Formula, Symmetry, Case, Theory, Result
Zr2B, R-3m, "B and Zr on each other's sites, charge: 0", ML-r²SCAN, ΔE for site exchange of a nearby atom pair 6.29 eV
film of orthorhombic MgTe2O5(010) on orthorhombic BaI2(001), -, -, ML-r2SCAN+rVV10 with HSE06 band edges, valence-band offset (film minus the substrate) -0.36 eV
Ag2 In2 Mg1 S5, C222_1, -, ML-r²SCAN, estimated band gap 1.25 eV
Ag2CuZnF6, P21/c, -, ML-r²SCAN, m_h 9.0 mₑ